Ge₂IrSi₂₁O₄₈ [C2], iridium–germanium anti-site defect pair, charge: 0 | ML-r2SCAN | energy required to interchange two atoms on nearby lattice sites: 2.23 eV
lithium tetrathioantimonate [I4̄2m] | ML-r2SCAN (remark: without LO-TO splitting) | maximum zone-center phonon frequency (no LO-TO splitting): 400 cm⁻¹
amorphous Hf32Te28Se40 | ML-r2SCAN with HSE06's shift (remark: a learned potential made the glass; this method failed a lab check) | predicted optical gap E_opt from Tauc extrapolation: 1.72 eV
NaGd₂MgInPbS₈ [P3̄], at a temperature of 300 K | ML-r2SCAN+rVV10 | monoisotopic lattice thermal conductivity: 1.79 W/m-K
amorphous arsenic-selenium (48 at.% As and 52 at.% Se) | ML-r2SCAN+D3 (remark: a learned potential made the glass) | ΔEf: 0.00 eV per atom
iron monostannide [P6/mmm], neutral Fe vacancy defect, Fe-rich conditions | ML-r2SCAN | energy of formation: 0.61 eV
Cd₅Ge₂P₆ [P2₁2₁2] | ML-HSE06 | predicted band gap: 1.01 eV
a-Si₃₂.₃Zr₁O₆₆.₇ | ML-r2SCAN (remark: a learned potential made the glass) | εs: 3.92